{"compound": "ZnGa2O4 (100) with a Nb2B3 (010) overlayer", "method": "ML-r2SCAN+rVV10", "remark": "this method failed a lab check", "work of separation [J m-2]": 3.53}